Ca$_{2}$MgSn$_{4}$Ge$_{2}$Sb$_{6}$ [P2/c, No. 13] by ML-r2SCAN => longitudinal wave velocity 3.76 km s⁻¹
NiHf$_{2}$Te$_{4}$ [Cm, No. 8] by ML-r2SCAN => longitudinal wave velocity 3.42 km s⁻¹
Ba$_{2}$AlZn$_{4}$AgAu$_{2}$ [P$\bar{6}$m2, No. 187] by ML-r2SCAN => longitudinal wave velocity 3.12 km s⁻¹
BaAgScS$_{3}$ [P2$_{1}$/m, No. 11] by ML-r²SCAN+rVV10 => longitudinal wave velocity 4.56 km s⁻¹
Mg$_{2}$PtIn$_{3}$ [P6$_{3}$/mmc, No. 194] by ML-r2SCAN => longitudinal wave velocity 3.56 km s⁻¹
MgVOF$_{4}$ [Fdd2, No. 43] by ML-r²SCAN+U => longitudinal wave velocity 6.33 km s⁻¹
YPt$_{4}$Al [F$\bar{4}$3m, No. 216] by ML-r2SCAN => longitudinal wave velocity 4.22 km s⁻¹
I4Ta2O11 [P-1] by ML-r2SCAN => longitudinal wave velocity 3.44 km s⁻¹
As$_{2}$Rh$_{2}$Sn [Fdd2, No. 43] by ML-r2SCAN => longitudinal wave velocity 4.80 km s⁻¹
BaMg$_{4}$Ga$_{2}$ [Cmmm, No. 65] by ML-r2SCAN => longitudinal wave velocity 4.65 km s⁻¹
Sc$_{10}$Ga$_{3}$Sb$_{3}$ [Pmm2, No. 25] by ML-r2SCAN => longitudinal wave velocity 5.56 km s⁻¹
CaZnSnO$_{4}$ [Cmcm, No. 63] by ML-r2SCAN => longitudinal wave velocity 6.28 km s⁻¹